ML-r2SCAN meta-GGA predicts that V₃Sn₆SbAs₁₁ in C2/c has a shear modulus of 37.2 GPa.